A fitted model's guesses (not simulated directly)

GaBe₂AgS₄ [P1̄] by ML-evGW0 → predicted band gap 4.16 eV
Ga₄IrRh₂ [Cmmm], (010) surface by ML-r2SCAN → WF 4.46 eV
Cd₂HgSe₃ [Cc], Se-site N (N_Se), Δμ at the growth limit of lowest defect ΔHf by ML-r2SCAN+rVV10 with HSE06 band edges (remark: further charges may be stable) → defect formation energy at mid-gap 3.91 eV
Li2HF [R-3m] by ML-r2SCAN → electron band mass 0.66 m_e
NbPd3 [I4/mmm], neutral Pd vacancy, Pd-rich by ML-r2SCAN → E_form 2.03 eV
LaWO4 [P21/c], (001) surface by ML-r2SCAN+U → E_surf 0.94 J/m^2
Al₂Ru₃Si₃ [P1̄], Ru-site Y (Y_Ru) by ML-r2SCAN with HSE06 band edges (remark: further charges may be stable) → ε(0/1-) − Ev 0.19 eV
WTa₃Te₈ [Cm] by ML-HSE06 → predicted band gap 0.00 eV
ZnZr [Pm3̄m], (110) surface by an ML model of the study of adsorption in HSE06+D4 (starting from r2SCAN's structures) → E_ads of HCOO (HSE06+D4) -3.76 eV
radium(110) [Im3̄m] grown on Ca₃SnO(100) [Pm3̄m] by ML-r2SCAN+rVV10 (remark: this method failed a lab check) → work of separation W_sep 0.78 J/m^2
Na₅Sb [Pmmn] by ML-r2SCAN → resistivity ρ at 300 K 31.3 uOhm cm
Pnma TiB(001) on Pmc21 AlGaN2(010) [wurtzite (10-10)] by ML-r2SCAN+rVV10 with HSE06 band edges (remark: this method failed a lab check) → electron barrier height 1.61 eV
Mg4ZnSe5 [Cmc21] by ML-r2SCAN → r2SCAN high-frequency relative permittivity 4.57
ScPd6Te [P4/mmm] by ML-r2SCAN → shear modulus 46.0 GPa
Sr3Ac4O9 [Cc] by ML-r2SCAN → electronic part of the relative permittivity (εel) 3.98
SnO2-terminated barium stannate (001)/palladium(001) interface by ML-r2SCAN+rVV10 with HSE06 band edges → electron barrier height 0.58 eV